- Mn5Te2H12C4S2O20 [Fddd]: ML-r2SCAN+U and HSE06 electronic part of the relative permittivity (εel) 2.89
- Cd2AsI [I-42d], temperature: 300: ML-r2SCAN+rVV10 κL (avg., isotopically pure, 300 K, r2SCAN-BTE) 0.58 W/(m·K)
- AlAs0.6875P0.3125/In0.125Al0.0625Ga0.8125As0.75P0.25 heterostructure on a (110) GaAs substrate: ML-HSE06 + spin-orbit coupling (remark: this method failed a lab check) conduction band step from the first layer to the second layer 0.05 eV
- a-In40Te25S35 (at.%): ML-r2SCAN with HSE06's shift (remark: a learned potential made the glass; this method failed a lab check) predicted Tauc gap 1.02 eV
- Sr9Dy3Co2RhO18 [R-3c]: ML-r²SCAN compression modulus 118 GPa
- BeGeN2 [Pna21], Ge on N's site: ML-HSE06 (remark: further charges may be stable) (0/-1) defect level above the top of the valence band 3.06 eV
- tetragonal HfO2(001) with a FeNi3(111) overlayer: ML-r2SCAN+rVV10 with HSE06 band edges (remark: this method failed a lab check) n-type SBH 1.90 eV
- CaTi2TeO8 [Cmmm], F on the O site (F_O): ML-DD-RSH-CAM (remark: further charges may be stable) (0/-1) defect level above the top of the valence band 4.02 eV
- Pm-3m FeRh(110) on P42/mnm FeGa3(101): ML-r2SCAN+rVV10 (remark: this method failed a lab check) work of separation per unit area 3.51 J/m²
- SmBiAl2O6 [Pmc21]: ML-HSE06 ΔEf -2.75 eV/atom
- ZnPtGe [P-62m], (10-11) surface: ML-r²SCAN surface formation energy 0.91 J/m²
- Zn3CoSe4 [Pmc21]: ML-r²SCAN (remark: without LO-TO splitting) top zone-centre optical mode 240 1/cm